Nb9Cr3Si2As2 (P-1) / ML-r²SCAN / imaginary part of the interband dielectric function at 1.5 eV: 36.2
Eu₂Cd₂SiSn (No. 186) / ML-r²SCAN / imaginary part of the interband dielectric function at 1.5 eV: 16.6
Ca₄PtAg₃ (No. 123) / ML-r²SCAN / imaginary part of the interband dielectric function at 1.5 eV: 14.7
La3Cu4Si4 (Immm) / ML-r²SCAN / imaginary part of the interband dielectric function at 1.5 eV: 17.4
CaY₂Ag₂ (No. 127) / ML-r²SCAN / imaginary part of the interband dielectric function at 1.5 eV: 17.0
Zr₂Ir₂Cu₁₅ (No. 166) / ML-r²SCAN / imaginary part of the interband dielectric function at 1.5 eV: 29.5
Ra₄Fr₄Mg (No. 87) / ML-r²SCAN / imaginary part of the interband dielectric function at 1.5 eV: 11.2
La₅Ni₂Cu₅ (No. 12) / ML-r²SCAN / imaginary part of the interband dielectric function at 1.5 eV: 23.3
Ca₃SnBi₄ (No. 31) / ML-r2SCAN+rVV10 / imaginary part of the interband dielectric function at 1.5 eV: 23.7
HfRhAg₆ (No. 194) / ML-r²SCAN / imaginary part of the interband dielectric function at 1.5 eV: 23.7
La₃Pd₃Cu (No. 12) / ML-r²SCAN / imaginary part of the interband dielectric function at 1.5 eV: 19.6
Sc₃TiC₂S₂ (No. 156) / ML-r²SCAN / imaginary part of the interband dielectric function at 1.5 eV: 3.69
InAgSnBiPd (No. 8) / ML-r²SCAN / imaginary part of the interband dielectric function at 1.5 eV: 35.1
CaPt₂NiAg (No. 119) / ML-r²SCAN / imaginary part of the interband dielectric function at 1.5 eV: 22.3
YGa₂Al₃ (No. 191) / ML-r²SCAN / imaginary part of the interband dielectric function at 1.5 eV: 42.9
ZrNi₄Mn (No. 216) / ML-r²SCAN / imaginary part of the interband dielectric function at 1.5 eV: 40.7
ScPtB₄ (No. 71) / ML-r²SCAN / imaginary part of the interband dielectric function at 1.5 eV: 16.4
LaPd₄Fe (No. 216) / ML-r²SCAN / imaginary part of the interband dielectric function at 1.5 eV: 30.9
Sc₂PtAu₃Rh₄ (No. 115) / ML-r²SCAN / imaginary part of the interband dielectric function at 1.5 eV: 31.3
Rh₂Pd₂Pt₃ (No. 12) / ML-r²SCAN / imaginary part of the interband dielectric function at 1.5 eV: 38.4
Sr3InN2 (P63/mmc) / ML-r²SCAN / imaginary part of the interband dielectric function at 1.5 eV: 5.81
BaPdSn₂ (No. 63) / ML-r²SCAN / imaginary part of the interband dielectric function at 1.5 eV: 13.0
ScIrAl (No. 62) / ML-r²SCAN / imaginary part of the interband dielectric function at 1.5 eV: 24.3
Hg5Bi2 (R-3m) / ML-r2SCAN+rVV10 / imaginary part of the interband dielectric function at 1.5 eV: 22.3